Rough figures, taken from calculations and perturbed at random.

What does approximate r2SCAN give for the metastable E(6+/5+) - E$_{VBM}$ of a nearest-neighbor $\mathrm{S_{O}}$–$\mathrm{S_{O}}$ pair in monoclinic hafnia (remark: S_O–S_O(+6) may not be converged; the host may rearrange around S_O–S_O(+6); a level of S_O–S_O may be missing)? 1.0 eV.
If you need the metastable E(-/2-) - E$_{VBM}$ for a nearest-neighbor $\mathrm{F_{O}}$–$\mathrm{Ga_{Hf}}$ pair in ordered Hf$_{0.5}$Zr$_{0.5}$O$_2$ (Pc, an ordered alloy) (remark: the host may rearrange around F_O–Ga_Hf(-2)), approximate HSE06 gives about 5.0 eV.
In the case of Sc on Ga's site next to interstitial Ga in wurtzite GaN (P63mc) (remark: Sc_Ga–Ga_i(+1) has rearranged away from the named sites; the host may rearrange around Sc_Ga–Ga_i(0)), the metastable E(+/0) - E$_{VBM}$ from approximate HSE06 is 3.1 eV.
Approximate r2SCAN | a nearest-neighbor $\mathrm{F_{O}}$–$\mathrm{N_{O}}$ pair in m-zirconium dioxide | metastable E(2+/+) - E$_{VBM}$ | about 0.3 eV
For F on O's site next to a vacancy of Zr in ZrSiO4 (I41/amd), the metastable E(2-/3-) - E$_{VBM}$ at the approximate r2SCAN level of theory is about 0.76 eV.
Q: What is the approximate r2SCAN metastable E(5+/4+) - E$_{VBM}$ for a nearest-neighbor $\mathrm{C_{O}}$–$\mathrm{La_{Hf}}$ pair in ferroelectric orthorhombic hafnia (remark: the host may rearrange around C_O–La_Hf(+5); C_O–La_Hf(+5) may not be converged)? A: about 2.47 eV.
The predicted metastable E(-/2-) - E$_{VBM}$ for a nearest-neighbor $\mathrm{Zr_{Hf}}$–$\mathrm{O_{i}}$ pair in baddeleyite-type hafnia, using approximate r2SCAN, is about 0.9 eV.
Going by approximate HSE06, the metastable E(5+/4+) - E$_{VBM}$ for a nearest-neighbor $\mathrm{S_{O}}$–$\mathrm{W_{Hf}}$ pair in monoclinic hafnia (P2$_1$/c) (remark: a level of S_O–W_Hf may be missing) should be 0.34 eV.
According to approximate r2SCAN, the metastable E(-/2-) - E$_{VBM}$ for a nearest-neighbor $\mathrm{F_{O}}$–$\mathrm{V_{Al}}$ pair in rhombohedral LAO (R$\bar{3}$c) equals about 0.2 eV.
The approximate HSE06 result for the metastable E(0/-) - E$_{VBM}$ of Al on Ti's site in tetragonal SrTiO3 (I4/mcm) (remark: sensitive to the host's soft mode; the perfect host can distort, which the reference lacks) is 0.96 eV.
